ML-r²SCAN with hybrid band edges gives an a-Si0.9Al0.1O1.67N0.19/GaN gate stack (remark: a learned potential made the glass; this method failed a lab check) an electron barrier of 3.83 eV.
ML-r²SCAN+rVV10 with HSE06 band edges predicts that WS2(0001)/SrO(100) has a valence offset (film less substrate) of -0.08 eV.
ML-DFT (r2SCAN) gives Ca2ZnGa3 (#8) an energy of formation of -0.54 eV/atom.
ML-DFT (r2SCAN) predicts that BaSr19 (#123) has a bulk modulus of 11.6 GPa.
ML-r²SCAN+rVV10 gives a-Te-Ga (22 at.% Ga, balance Te) (remark: a learned potential made the glass) a formation energy of -0.10 eV/atom.
ML-DFT (r2SCAN) predicts that La2Rh4InSb3 (P63mc) has a bulk modulus of 118 GPa.
ML-r²SCAN+rVV10 with HSE06 band edges predicts that V(100) on KH(100) (remark: this method failed a lab check) has an electron barrier of 0.46 eV.
ML-r²SCAN+rVV10 gives GaAlSe3 (#9) a mean electron mass of 0.269 m_e.
ML-DFT (r2SCAN) gives a-Si-Zn-As-Te (27 at.% Zn, 21 at.% As and 4 at.% Te, balance Si) (remark: a learned potential made the glass) a static dielectric constant of 15.3.
ML-DFT (r2SCAN) gives Sr3CaN2Br2 (#8) a static permittivity of 13.9.
ML-r²SCAN with hybrid band edges gives amorphous La0.6Er0.4O1.5 on SiGe (remark: a learned potential made the glass; this method failed a lab check; 4f levels left out) an electron barrier of 2.13 eV.
ML-DFT (r2SCAN) predicts that K5ErMo4O16 (C2/c) (at 300 K) has an isotopically pure lattice thermal conductivity of 0.70 W/(m K).
ML-DFT (r2SCAN) gives CsRb3La2Bi2S8 (Cmmm) an electronic permittivity by r2SCAN of 5.72.
ML-hybrid DFT (HSE06) gives a-Ge24.9La10.2Y2.6O48.6N13.7 (remark: a learned potential made the glass) a predicted gap with tail states of 3.97 eV.
ML-r²SCAN+rVV10 predicts that P4/mmm MnPd(001) on P63mc MoN(10-10), fit 2 (remark: this method failed a lab check) has a work of separation of 3.24 J/m².
ML-DFT (r2SCAN) predicts that Mg3WP4 (P-6m2) has a phonon-limited resistivity at 300 K of 52 μΩ cm.
ML-r²SCAN+rVV10, averaged at 300 K predicts that sodium fluorotitanate (Na2TiF6) (#150) has a mean hole mass of 29.2 mₑ.
ML-DFT (r2SCAN) gives Zr10Nb2Al5Ru3(100) surface (#25) a work function of 3.92 eV.
ML-r²SCAN+rVV10 predicts that Ta4CrC4 (#87) has a shear modulus of 173 GPa.
ML-r²SCAN+rVV10 predicts that tetragonal GeO2(110) on PtS2(0001) (remark: this method failed a lab check) has a work of separation of 0.34 J/m².
ML-DFT (r2SCAN) predicts that a (112)-oriented surface of nickel selenate (NiSeO4) (#63) has an ionization energy of 7.78 eV.
ML-hybrid DFT (HSE06) gives Ni2B2PdF13 (#35) an electronic permittivity of 2.39.
ML-DFT (r2SCAN) predicts that amorphous Fe-Co-Zr alloy (17 at.% Co and 10 at.% Zr, balance Fe) (remark: a learned potential made the glass) has a density of 7.72 g/cm³.
ML-DFT (r2SCAN) gives the NbB2/Si(111) metal-semiconductor junction, with H segregation an interface energy of 1.27 J/m².
ML-r²SCAN+rVV10 gives a Nb(110) contact to single-layer SnS2 a unrelaxed work of separation of 8.47 J/m².
ML-r²SCAN+rVV10 predicts that the Pb(001)/rock salt-type ScN(001) interface (remark: this method failed a lab check) has a work of separation of 0.64 J/m².
ML-r²SCAN+rVV10 with HSE06 band edges predicts that I41/amd HfSiO4(101) on R-3 CaPdF6(01-12) has a valence offset (film less substrate) of 2.02 eV.
ML-hybrid DFT (HSE06) gives NaBa4YIr2O12 (#166) a predicted band gap of 1.79 eV.
ML-r²SCAN+rVV10 with HSE06 band edges gives the Al(001)/scheelite-type SrMoO4(112) interface an electron barrier of 0.62 eV.
ML-hybrid DFT (HSE06) predicts that Na5ZnSi3Te2Se6 (#72) has a predicted band gap of 2.08 eV.
ML-r²SCAN with HSE06's shift gives amorphous Mo48Ti28Hf24 oxide (remark: a learned potential made the glass; this method failed a lab check) a predicted Tauc gap of 4.02 eV.
ML-hybrid DFT (HSE06) gives a-Si27.5Al9.7O49.7N13.2 (remark: a learned potential made the glass) a predicted gap with tail states of 4.94 eV.